Estimated by a model fitted to DFT

Calculations on Ti_Mg–Se_O in MgO with estimated HSE06 yield a complex binding energy (> 0 is attractive) for Se_O^{×} + Ti_Mg^{••} → (Se_O–Ti_Mg)^{••} of 0.52 eV.
With ML-predicted HSE06, we obtain for F_i–As_O in cuprite (Cu2O) a complex binding energy (> 0 is attractive) for As_O′ + F_i′ → (As_O–F_i)′′ of -0.29 eV.
Calculations on Al on Si's site next to Na on Si's site in Si2N2O (Cmc21) with ML-predicted HSE06 yield a complex binding energy (> 0 is attractive) for Al_Si^{×} + Na_Si^{•} → (Al_Si–Na_Si)^{•} of 0.98 eV.
With estimated HSE06, we obtain for Zn_i–Be_Zn in ZnO a complex binding energy (> 0 is attractive) for Be_Zn^{×} + Zn_i^{••} → (Be_Zn–Zn_i)^{••} of 0.86 eV.
Calculations on P_Si–Li_Si in beta-Si3N4 with estimated HSE06 yield a complex binding energy (> 0 is attractive) for Li_Si′′ + P_Si^{•} → (Li_Si–P_Si)′ of 1.69 eV.
With surrogate HSE06, we obtain for K_i–Cr_i in ZnTe a complex binding energy (> 0 is attractive) for Cr_i^{•} + K_i^{•} → (Cr_i–K_i)^{••} of -0.16 eV.
With estimated HSE06, we obtain for F_i–Ag_Al in alpha-Al2O3 (R-3c, #167) a complex binding energy (> 0 is attractive) for Ag_Al′′ + F_i′ → (Ag_Al–F_i)′′′ of -0.31 eV.
With ML-estimated HSE06, we obtain for Cu_i–Mg_Ge in rutile GeO2 (P42/mnm, #136) a complex binding energy (> 0 is attractive) for neutral defects of 5.96 eV.
Calculations on C_i–Te_O in romarchite (SnO) with ML-HSE06 yield a complex binding energy (> 0 is attractive) for Te_O^{×} + C_i^{×} → (Te_O–C_i)^{×} of 0.23 eV.
With ML-estimated HSE06, we obtain for Ga on C's site next to N on C's site in C (Fd-3m) a complex binding energy (> 0 is attractive) for Ga_C′ + N_C′ → (Ga_C–N_C)′′ of 1.02 eV.
Calculations on N_i–W_Zn in InGaZnO4 (P2/m, #10) (ordered alloy) with estimated HSE06 yield a complex binding energy (> 0 is attractive) for neutral defects of 2 eV.
Calculations on Na_Hf–Al_Zr in ordered Hf0.5Zr0.5O2 (Pc, #7) (ordered alloy) with estimated HSE06 yield a complex binding energy (> 0 is attractive) for Al_Zr′ + Na_Hf^{×} → (Al_Zr–Na_Hf)′ of 1.15 eV.
Calculations on Si_O–Fe_Si in quartz (SiO2) (P3221, #154) with ML-predicted HSE06 yield a complex binding energy (> 0 is attractive) for Fermi level at the valence band maximum of 4.27 eV.
Calculations on Pt_Si–Au_Si in Si with ML-estimated HSE06 yield a complex binding energy (> 0 is attractive) for Au_Si^{×} + Pt_Si^{×} → (Au_Si–Pt_Si)^{×} of 1.48 eV.
Calculations on Ti_Ga–C_N in GaN with surrogate HSE06 yield a complex binding energy (> 0 is attractive) for C_N^{×} + Ti_Ga^{•} → (C_N–Ti_Ga)^{•} of 0.07 eV.
Calculations on P_N–O_N in h-BN with surrogate HSE06 yield a complex binding energy (> 0 is attractive) for O_N′ + P_N^{×} → (O_N–P_N)′ of 1.9 eV.